ML-r2SCAN+rVV10 with HSE06 band edges gives Tl(0001) on CeO2(111) (fluorite structure) an electron barrier of 0.84 eV. ML-r2SCAN+rVV10 with HSE06 band edges gives the Cu3Au (111)/LiAlO2 (100) interface an electron barrier of 2.71 eV.